{"formula": "BaTa2", "sg": "Fd-3m", "case": "(311) surface", "xc": "an ML model of the study of adsorption in HSE06 (starting from r2SCAN's structures)", "E_ads of CH3 (HSE06) [eV]": 0.05}
{"formula": "Hf5C3Te(10-10) slab", "sg": "#189", "xc": "ML-r²SCAN", "Ead of F using r²SCAN [eV]": -3.01}
{"formula": "Ti3La2Si4(100) slab", "sg": "#14", "xc": "an ML model of the study of adsorption in HSE06 (starting from r2SCAN's structures)", "E_ads of CO (HSE06) [eV]": -1.84}
{"formula": "CuP2", "sg": "C2/c", "case": "(100) surface", "xc": "ML-RPBE", "ΔE_COOH* (RPBE) [eV]": -0.07}
{"formula": "Mo6CaLi2Se8(101) slab", "sg": "#1", "xc": "an ML model of the study of adsorption in HSE06+D4 (starting from r2SCAN+rVV10's structures)", "energy change on sulfur adsorption using the HSE06 hybrid functional with Grimme's D4 dispersion [eV]": -0.50}
{"formula": "TiGa2Ge4Mo2(011) slab", "sg": "#74", "xc": "ML-r²SCAN", "Ead of F using r²SCAN [eV]": -1.21}
{"formula": "Th", "sg": "Cmcm", "case": "(110) surface", "xc": "an ML model of the study of adsorption in HSE06 (starting from r2SCAN's structures)", "hybrid-DFT (HSE06) adsorption energy for *H [eV]": -0.71}
{"formula": "MoAs", "sg": "P-6m2", "case": "(0001) surface", "xc": "ML-RPBE", "RPBE-calculated nitrogen adsorption energy ΔE_N* [eV]": -1.09}
{"formula": "SiS2(110) slab", "sg": "#43", "xc": "an ML model of the study of adsorption in HSE06 (starting from r2SCAN+rVV10's structures)", "hybrid-DFT (HSE06) adsorption energy for *O [eV]": 1.12}
{"formula": "Ag2CuMg4(001) slab", "sg": "#139", "xc": "an ML model of the study of adsorption in HSE06 (starting from r2SCAN's structures)", "hybrid-DFT (HSE06) adsorption energy for *F [eV]": -2.03}
{"formula": "Cu27Pd4Fe(0001) slab", "sg": "#160", "xc": "ML-r²SCAN", "Ead of O using r²SCAN [eV]": 0.52}
{"formula": "MgPd5(101) slab", "sg": "#127", "xc": "ML-RPBE", "RPBE-calculated hydrogen adsorption energy ΔE_H* [eV]": -0.45}
{"formula": "TiPt2Zn", "sg": "I4/mmm", "case": "(112) surface", "xc": "ML-r²SCAN", "OOH adsorption energy (r2SCAN) [eV]": 2.43}
{"formula": "VPdTl2", "sg": "P21/m", "case": "(11-1) surface", "xc": "an ML model of the study of adsorption in HSE06 (starting from r2SCAN's structures)", "hybrid-DFT (HSE06) adsorption energy for *O [eV]": -0.56}
{"formula": "Dy2PbBr2(10-10) slab", "sg": "#164", "xc": "ML-RPBE", "RPBE-calculated nitrogen adsorption energy ΔE_N* [eV]": -0.42}
{"formula": "HfPd5In2", "sg": "I4/mmm", "case": "(116) surface", "xc": "ML-r²SCAN", "OH adsorption energy (r2SCAN) [eV]": -1.32}
{"formula": "Y2La3SrTe6(10-1) slab", "sg": "#12", "xc": "an ML model of the study of adsorption in HSE06+D4 (starting from r2SCAN+rVV10's structures)", "energy change on sulfur adsorption using the HSE06 hybrid functional with Grimme's D4 dispersion [eV]": -1.74}
{"formula": "RbPd4Se2", "sg": "Cmmm", "case": "(131) surface", "xc": "ML-RPBE", "RPBE-calculated oxygen adsorption energy ΔE_O* [eV]": 1.40}
{"formula": "Sc5Si2N2(100) slab", "sg": "#64", "xc": "an ML model of the study of adsorption in HSE06 (starting from r2SCAN's structures)", "hybrid-DFT (HSE06) adsorption energy for *O [eV]": -2.61}
{"formula": "U2Sc4Na2RbBO15(1-20) slab", "sg": "#2", "xc": "ML-BEEF-vdW, on RPBE's structures", "E_ads of CO (BEEF-vdW) [eV]": -0.37}
{"formula": "V3Sb(110) slab", "sg": "#223", "xc": "an ML model of the study of adsorption in HSE06+D4 (starting from r2SCAN+rVV10's structures)", "energy change on hydrogen adsorption using the HSE06 hybrid functional with Grimme's D4 dispersion [eV]": -1.27}
{"formula": "Pt2V6B(10-11) slab", "sg": "#189", "xc": "ML-RPBE", "RPBE-calculated oxygen adsorption energy ΔE_O* [eV]": -2.41}
{"formula": "PdRh6Fe2(110) slab", "sg": "#71", "xc": "ML-r²SCAN", "OH adsorption energy (r2SCAN) [eV]": -0.29}
{"formula": "Cd7SrO8(11-20) slab", "sg": "#156", "xc": "an ML model of the study of adsorption in HSE06+D4 (starting from r2SCAN's structures)", "energy change on oxygen adsorption using the HSE06 hybrid functional with Grimme's D4 dispersion [eV]": 3.31}
{"formula": "Ag8Ga8TaPa3(010) slab", "sg": "#42", "xc": "an ML model of the study of adsorption in HSE06 (starting from r2SCAN's structures)", "hybrid-DFT (HSE06) adsorption energy for *H [eV]": -0.44}
{"formula": "ReGa3As8(20-1) slab", "sg": "#12", "xc": "ML-RPBE", "RPBE-calculated oxygen adsorption energy ΔE_O* [eV]": 0.76}
{"formula": "HgSi32C32(0001) slab", "sg": "#164", "xc": "an ML model of the study of adsorption in HSE06+D4 (starting from r2SCAN's structures)", "energy change on hydrogen adsorption using the HSE06 hybrid functional with Grimme's D4 dispersion [eV]": -0.73}
{"formula": "Al5PdNiSr(112) slab", "sg": "#44", "xc": "an ML model of the study of adsorption in HSE06 (starting from r2SCAN's structures)", "hybrid-DFT (HSE06) adsorption energy for *S [eV]": -2.13}
{"formula": "SnAlMo3Nb3(10-11) slab", "sg": "#146", "xc": "ML-RPBE", "RPBE-calculated hydrogen adsorption energy ΔE_H* [eV]": -0.82}
{"formula": "LiSr3RuO6", "sg": "R-3c", "case": "(01-12) surface", "xc": "ML-RPBE", "ΔE_CO* (RPBE) [eV]": -0.85}
{"formula": "Bi2RuSc6(10-10) slab", "sg": "#189", "xc": "ML-r²SCAN", "Ead of H using r²SCAN [eV]": -1.24}
{"formula": "Al4Ni15Hf(101) slab", "sg": "#123", "xc": "ML-RPBE", "RPBE-calculated nitrogen adsorption energy ΔE_N* [eV]": -0.59}